{"formula": "CsP4N7", "sg": "Pnma, no. 62", "xc": "ML-DFT (r2SCAN)", "cohesive energy [eV/atom]": 4.56}
{"formula": "YTm3Fe2O9", "sg": "Pna2_1, no. 33", "xc": "ML-hybrid DFT (HSE06)", "remark": "4f moments left out", "net moment [μB per atom]": 0.001}
{"formula": "FeTcWO5", "sg": "R3, no. 146", "xc": "ML-hybrid DFT (HSE06)", "lead of parallel spins over the best other order [meV per magnetic atom]": -136}
{"formula": "GaZr13", "sg": "C2/m, no. 12", "xc": "ML-DFT (r2SCAN)", "rms Fermi velocity [×10⁵ m/s]": 2.01}